# Approximate values from a learned model for materials that may not exist (not first-principles results)

[ML-r²SCAN+rVV10] P-43m Cu3NbS4(110) on Pnma PrScO3(101): interfacial dipole = 1.21 eV